Estimates, from a fitted model

For each compound: ML-estimated a lattice parameter [nm]; ML-estimated enthalpy of formation from the elements [eV/atom]; ML-estimated hardness [gigapascals]
R-3 TbP3O9: 0.952 -2.8 5.9
R-3c BPd2S3F: 1.003 -0.75 3.41
P4/nmm PbFCl0.91Br0.09: 0.4241 -1.8 0.60
tungsten germanide W2Ge (Fd-3m): 0.793 0.08 9.8
P6_3/m Rb2Si3PtO9: 0.760 -2.5 7.1
La-Y-Cu compound La0.58Y0.42Cu2 (P6/mmm): 0.4502 -0.23 2.67